Estimated by a model fitted to DFT

Task: estimate the ML-HSE06 hybrid DFT result for a Zr-on-Hf substitution next to a vanadium interstitial in o-hafnia (No. 29) (remark: shallow levels aren't counted).
Answer: transition level above valence band (+2/+1) 3.26 eV